Q: What does ML-r2SCAN meta-GGA give for orthorhombic Sr₃LaSc₂Pt₂ (Pnnm, no. 58)?
A: The plasma frequency is 1.83 eV.

Task: estimate the ML-r2SCAN+rVV10 result for R-3m RbYS₂(10-14) on a Fm-3m HfN(100) substrate (remark: this method failed a lab check).
Answer: work of separation (WoS) 0.94 J m⁻²